SSb3Y4 (R-3m) by ML-r²SCAN+rVV10, from the Fermi surface -> direction-averaged plasma frequency 3.11 eV
cadmium zinc telluride (CdZnTe2) (P3m1), As replacing Te by ML-r²SCAN+rVV10 with HSE06 band edges (remark: further charges may be stable) -> (0/−) thermodynamic transition level above the valence band edge 0.14 eV
bismuth indium oxide (BiInO3) (Pnma) by ML-r2SCAN (remark: without LO-TO splitting) -> maximum zone-center phonon frequency (no LO-TO splitting) 590 cm-1
Ru(0001) on rhombohedral perovskite-structured LaAlO3(10−10) by ML-r²SCAN+rVV10 with HSE06 band edges -> n-type Schottky barrier height 2.08 eV